formula; space group; method; result
Sr3CrBi3O7; P63/mmc; ML-r2SCAN meta-GGA; rigidity modulus 29.7 GPa
zircon-structured ZrSiO4(100) covered by W(110); -; ML-r2SCAN+rVV10 with HSE06 band edges; n-type SBH 1.95 eV